Output of a DFT surrogate for possibly hypothetical materials (not calculations).

When a Hg0.3125Mg0.6875Se0.9375Te0.0625/In0.9375Ga0.0625As0.1875P0.8125 heterostructure, strained to CdSe (001) is calculated with ML-HSE06+SOC (remark: this method failed a lab check), the valence-band offset (Hg0.3125Mg0.6875Se0.9375Te0.0625 minus In0.9375Ga0.0625As0.1875P0.8125) is -0.66 eV.
We ran ML-HSE06+SOC on an In0.25Ga0.75P0.9375Sb0.0625/Hg0.5Zn0.5S0.9375Se0.0625 heterostructure, strained to Ge (001) (remark: this method failed a lab check) and found that its valence-band offset (In0.25Ga0.75P0.9375Sb0.0625 minus Hg0.5Zn0.5S0.9375Se0.0625) is 0.69 eV.